Q: What does ML-r2SCAN+rVV10 with HSE06 band edges give for single-layer HfSe2 supported on CoSi2(110) (remark: this method failed a lab check)?
A: The n-type Schottky barrier is 0.30 eV.

Task: estimate the ML-r2SCAN+rVV10 with HSE06 band edges result for monolayer BiOI on TiS2 (remark: this method failed a lab check).
Answer: n-type Schottky barrier 1.06 eV

Q: What does ML-r2SCAN+rVV10 with HSE06 band edges give for monolayer α-In2Se3 (tetrahedral In down) on Ti2CCl2 (remark: this method failed a lab check)?
A: The n-type Schottky barrier is 0.72 eV.

Task: estimate the ML-r2SCAN+rVV10 with HSE06 band edges result for single-layer PtSe2 supported on IrTe2 (remark: this method failed a lab check).
Answer: n-type Schottky barrier 0.81 eV

Q: What does ML-r2SCAN+rVV10 with HSE06 band edges give for single-layer WSe2 supported on 1T-TaS2 (remark: this method failed a lab check)?
A: The n-type Schottky barrier is 1.54 eV.

Q: What does ML-r2SCAN+rVV10 with HSE06 band edges give for single-layer SnS supported on Ta2Se (remark: this method failed a lab check)?
A: The n-type Schottky barrier is 0.86 eV.

Q: What does ML-r2SCAN+rVV10 with HSE06 band edges give for single-layer MoSi2N4 supported on Ru(0001) (remark: this method failed a lab check)?
A: The n-type Schottky barrier is 0.35 eV.

Q: What does ML-r2SCAN+rVV10 with HSE06 band edges give for monolayer SnS2 on NbC(100) (remark: this method failed a lab check)?
A: The n-type Schottky barrier is 0.14 eV.

Task: estimate the ML-r2SCAN+rVV10 with HSE06 band edges result for single-layer HfSe2 supported on HfTe2 (remark: this method failed a lab check).
Answer: n-type Schottky barrier 0.26 eV

Task: estimate the ML-r2SCAN+rVV10 with HSE06 band edges result for single-layer WSSe (S side down) supported on TiC(100) (remark: this method failed a lab check).
Answer: n-type Schottky barrier 0.58 eV

Task: estimate the ML-r2SCAN+rVV10 with HSE06 band edges result for single-layer WSSe (Se side down) supported on CoSi2(111) (remark: this method failed a lab check).
Answer: n-type Schottky barrier 1.68 eV

Task: estimate the ML-r2SCAN+rVV10 with HSE06 band edges result for single-layer HfS2 supported on VN(100) (remark: this method failed a lab check).
Answer: n-type Schottky barrier 0.26 eV

Task: estimate the ML-r2SCAN+rVV10 with HSE06 band edges result for monolayer MoS2 on NiTe2 (remark: this method failed a lab check).
Answer: n-type Schottky barrier 0.54 eV

Q: What does ML-r2SCAN+rVV10 with HSE06 band edges give for monolayer ZrNCl on Ru(11-20) (remark: this method failed a lab check)?
A: The n-type Schottky barrier is 0.00 eV.

Q: What does ML-r2SCAN+rVV10 with HSE06 band edges give for single-layer ZrNCl supported on NiTe2 (remark: this method failed a lab check)?
A: The n-type Schottky barrier is 0.25 eV.

Q: What does ML-r2SCAN+rVV10 with HSE06 band edges give for monolayer h-BN on Ca2N (remark: this method failed a lab check)?
A: The n-type Schottky barrier is 1.95 eV.

Q: What does ML-r2SCAN+rVV10 with HSE06 band edges give for single-layer phosphorene supported on IrTe2 (remark: this method failed a lab check)?
A: The n-type Schottky barrier is 1.07 eV.

Task: estimate the ML-r2SCAN+rVV10 with HSE06 band edges result for single-layer PtS2 supported on Cd(10-10) (remark: this method failed a lab check).
Answer: n-type Schottky barrier 0.72 eV

Q: What does ML-r2SCAN+rVV10 with HSE06 band edges give for single-layer InSe supported on Sb(01-12) (remark: this method failed a lab check)?
A: The n-type Schottky barrier is 0.28 eV.

Task: estimate the ML-r2SCAN+rVV10 with HSE06 band edges result for single-layer PtTe2 supported on NiSi2(111) (remark: this method failed a lab check).
Answer: n-type Schottky barrier 0.81 eV

Task: estimate the ML-r2SCAN+rVV10 with HSE06 band edges result for single-layer MoS2 supported on Pd(100) (remark: this method failed a lab check).
Answer: n-type Schottky barrier 0.94 eV

Task: estimate the ML-r2SCAN+rVV10 with HSE06 band edges result for single-layer GeSe supported on Ta2Se (remark: this method failed a lab check).
Answer: n-type Schottky barrier 0.68 eV

Q: What does ML-r2SCAN+rVV10 with HSE06 band edges give for monolayer ZrS2 on CoSi2(111) (remark: this method failed a lab check)?
A: The n-type Schottky barrier is 0.40 eV.

Q: What does ML-r2SCAN+rVV10 with HSE06 band edges give for monolayer WSi2N4 on As(01-12) (remark: this method failed a lab check)?
A: The n-type Schottky barrier is 1.42 eV.

Task: estimate the ML-r2SCAN+rVV10 with HSE06 band edges result for single-layer GaSe supported on TiN(100) (remark: this method failed a lab check).
Answer: n-type Schottky barrier 0.26 eV

Q: What does ML-r2SCAN+rVV10 with HSE06 band edges give for single-layer antimonene supported on Mo(100) (remark: this method failed a lab check)?
A: The n-type Schottky barrier is 1.09 eV.

Task: estimate the ML-r2SCAN+rVV10 with HSE06 band edges result for single-layer HfSe2 supported on NiTe2 (remark: this method failed a lab check).
Answer: n-type Schottky barrier 0.25 eV

Q: What does ML-r2SCAN+rVV10 with HSE06 band edges give for single-layer antimonene supported on Ni(100) (remark: this method failed a lab check)?
A: The n-type Schottky barrier is 0.94 eV.

Q: What does ML-r2SCAN+rVV10 with HSE06 band edges give for monolayer MoS2 on W(110) (remark: this method failed a lab check)?
A: The n-type Schottky barrier is 0.79 eV.

Task: estimate the ML-r2SCAN+rVV10 with HSE06 band edges result for single-layer BiOI supported on Ag(100) (remark: this method failed a lab check).
Answer: n-type Schottky barrier -0.57 eV

Task: estimate the ML-r2SCAN+rVV10 with HSE06 band edges result for single-layer HfS2 supported on HfN(100) (remark: this method failed a lab check).
Answer: n-type Schottky barrier 0.22 eV

Q: What does ML-r2SCAN+rVV10 with HSE06 band edges give for single-layer α-In2Se3 (octahedral In down) supported on Ti2CCl2 (remark: this method failed a lab check)?
A: The n-type Schottky barrier is -0.15 eV.